Th3As2P2 (P-1) by ML-r2SCAN and r2SCAN+rVV10 → εs 29.2
NbAgK2Se4 (Fddd) by ML-HSEsol → εs 7.9
Cd5Zn3Mn2Se10 (Pbcm) by ML-r²SCAN → εs 10.3
TiKF5 (P21/c) by ML-PBE0 → εs 8.2
Y2Ca3Sr6O12 (C2/m) by ML-HSE06 → εs 17.8
ZnDy2S4 (Pnma) by ML-r²SCAN → εs 13.2
BiCa2SrP (C2/c) by ML-r2SCAN and r2SCAN+rVV10 → εs 15.3
HoNaRb2Cl6 (Fm-3m) by ML-r2SCAN and r2SCAN+rVV10 → εs 8.6
TcCuO4Br (P-1) by ML-r²SCAN → εs 7.9
MnTiO3 (R3c) by ML-r2SCAN+U and HSE06 → εs 29.9
ZnGd2BaO5 (Pnma) by ML-r2SCAN and HSE06 → εs 21.3
In3Sc3P2O14 (P31m) by ML-r2SCAN+U and HSE06 → εs 12.9
GaKCs2F6 (R-3m) by ML-r²SCAN → εs 7.1
CrZnF5 (C2/c) by ML-r2SCAN+U and HSE06 → εs 7.1
WSrO4 (P2/c) by ML-r²SCAN → εs 11.0
ScAgSe2 (Cm) by ML-HSEsol → εs 18.7
Sr15La8Lu12O45 (R3) by ML-HSE06 → εs 20.7
ScCuBaTeS2 (Cmcm) by ML-r2SCAN and r2SCAN+rVV10 → εs 18.6
NpP2ClO8 (C2/m) by ML-r2SCAN, with HSE06's ε∞ → εs 10.2
Ta2ThCaO8 (C2) by ML-HSE06 → εs 24.6
Sr4RaO5 (C2/m) by ML-r²SCAN → εs 22.1
C24H30N6O6S2 (P-1) by ML-r²SCAN → εs 4.08
TlBaSiH (P3m1) by ML-r²SCAN → εs 25.8
Zr2Sr2BaO7 (I4/mmm) by ML-r²SCAN → εs 54.5